Sc2GaMo2O10 (Cmmm) / ML-r2SCAN+U / mdh*: 7.1 m_e